Within ML-r²SCAN, rhombohedral Cr3GaSe8Ti (R3m) is found to have an effective hole mass of 2.16 mₑ.